Ni2TiZn [Fm-3m], (110) surface by an ML model of the study of adsorption in HSE06 (starting from r2SCAN's structures) => CO adsorption energy (HSE06) -2.1 eV
(201) HfMnPt₆ surface [P4/mmm, #123] by ML-RPBE => RPBE-calculated sulfur adsorption energy ΔE_S* -1.6 eV
(11-21) Fe₉Hf₃In₅N₅ surface [P6/mmm, #191] by an ML model of the study of adsorption in HSE06+D4 (starting from r2SCAN+rVV10's structures) => E_ads of CO (HSE06+D4) -2.1 eV
(011) Al₂As₄GeMg surface [Pmn2₁, #31] by an ML model of the study of adsorption in HSE06+D4 (starting from r2SCAN's structures) => adsorption energy of hydrogen from HSE06 with the D4 dispersion correction 0.1 eV
(10-14) Cd₂GdSb₈Sc₇Se₂ surface [R-3m, #166] by an ML model of the study of adsorption in HSE06+D4 (starting from r2SCAN+rVV10's structures) => adsorption energy of hydrogen from HSE06 with the D4 dispersion correction 0.2 eV
(130) IrOSr₃ surface [Cmcm, #63] by ML-r2SCAN => E_ads(F) from r2SCAN -2.9 eV
(211) HfO₆Si₂ surface [P4₂/mnm, #136] by an ML model of the study of adsorption in HSE06+D4 (starting from r2SCAN's structures) => E_ads of H₂O (HSE06+D4) -1.4 eV
ZnTm2(SeO4)4 [P-1], (001) surface by ML-r2SCAN => NH₃ adsorption energy (r2SCAN) -1.4 eV